tetragonal InLa2Ge2 (space group P4/mbm) by ML-r2SCAN → predicted electronic band gap 0.00 eV
orthorhombic Al2HgSiSb4 (space group C2221) by ML-r2SCANh → predicted electronic band gap 1.22 eV